A fitted model's guesses for real and hypothetical materials

- W(110) on top of YB₆(111): ML-r2SCAN+rVV10 (remark: this method failed a lab check) work of separation 3.49 J m⁻²
- a-Al₂O₃-SiO₂-Y₂O₃ (23 mol% SiO₂ and 4.4 mol% Y₂O₃, balance Al₂O₃): ML-r²SCAN (remark: a learned potential made the glass) static dielectric constant 8.4
- a-Al₂O₃-La₂O₃-SiO₂ (molar ratio 55.8:21.2:23): an ML model of a learned potential dens. 3.83 g/cm^3
- MgCa₂SrSi₂O₈ in P3̄: ML-r²SCAN isotopically pure average lattice thermal conductivity at 300 K (r2SCAN, BTE) 2.79 W m-1 K-1